BL InO(OH)
functional: ML-r2SCAN+rVV10
remark: this method failed a lab check
work of separation: 0.686 J/m²